Surrogate-model predictions

According to surrogate r²SCAN+rVV10, Cmcm BaPd(010) on Fm-3m NaBr(110) (remark: this method failed a lab check: work of separation) has an ideal work of separation of 0.35 J/m^2.
At the surrogate r²SCAN+rVV10 level, P6/mmm BaAg5(0001) on Pm-3m LaPd3(100) shows an ideal work of separation of 2.67 J/m^2.
At the surrogate r²SCAN+rVV10 level, an ErAs(100) (Fm-3m)/ZnAl2Se4(001) (I-4) junction (remark: this method failed a lab check: work of separation) shows an ideal work of separation of 0.94 J/m^2.
At the surrogate r²SCAN+rVV10 level, a KMgF3(100) (Pm-3m)/YNiSb(100) (F-43m) junction shows an ideal work of separation of 0.65 J/m^2.